Calculated results with some random noise added

{"compound": "hexagonal La2O3", "system": "migration of the Cl_O–V_O pair, q=+3", "method": "approximate HSE06", "remark": "The guest and the vacancy have formal charges of one sign, so they may repel, and be kept together only by the definition; In r2SCAN a form with the empty site further from the guest, or the host further rearranged, lies up to 0.2 eV below the lowest compact form", "migration barrier in the (0 0 1) plane [eV]": 0.33}
{"compound": "Al2O3", "space_group": "C2/m", "system": "Ni migration by the interstitial mechanism, θ-phase, charge +2, unpaired electrons: 2", "method": "approximate HSE06", "migration barrier along [0 1 0] [eV]": 0.44}
{"compound": "rutile TiO2", "system": "W_i migration, q=+6", "method": "approximate HSE06", "migration barrier in the (0 0 1) plane [eV]": 1.63}